Estimates, from a fitted model

For each compound: ML-estimated band gap [electron volts]; ML-estimated melting point [K]; ML-estimated average atomic volume [Å³]; ML-estimated Debye temperature θ_D [K]; ML-estimated bulk modulus B [GPa]
Al₀.₀₈In₀.₉₂S is 1.94, 1100, 24, 210, 36.2
ZnSiGaC₃ is 2.47, 1500, 11.9, 604, 148
Cs₄SiSe₀.₀₁Te₃.₉₉ is 2.35, 930, 46, 106, 11.7
Al₀.₂₂In₀.₇₈As is 0.88, 1300, 27, 264, 62
Ba₃Ta₂CuO₉ is 2.76, 2200, 13.7, 366, 139
Pr(InSe₂)₃ is 0.99, 1300, 26, 204, 49.3
orthorhombic KCeEuTe₃ (space group Pnma, orthorhombic) is 1.86, 1400, 37, 154, 24.9
Ga1.3Sb0.7Se0.15 is 0.60, 800, 25, 236, 56
ZnAg2GeS4 is 2.54, 1200, 21, 254, 62
Na₂CdSiSe₄ is 2.72, 1100, 25, 201, 31.3
LaCs₂P₂S₇ is 3.47, 1100, 29, 181, 19.2
Tl2SeI6 is 1.22, 560, 38, 104, 16.9
Pb0.97Bi0.03Te0.55Se0.35S0.1 is 0.27, 1200, 31, 168, 45.0
GaNbS₄ is 1.95, 1300, 23, 271, 33.1
AlNaS₆Si₂ is 3.80, 1000, 22, 317, 31.2
N₀.₁₅As₀.₈₅ is 0.88, 720, 21, 244, 34.9